Predictions of a model fitted to DFT for possibly hypothetical materials (not calculations):

Compound	Theory	Remark	φ_Bn [eV]
monolayer PbI2 contacted by ZrSiSe	ML-r2SCAN+rVV10 with HSE06 band edges	this method failed a lab check	0.70
monolayer ZrNCl on Ni(110)	ML-r2SCAN+rVV10 with HSE06 band edges	this method failed a lab check	0.00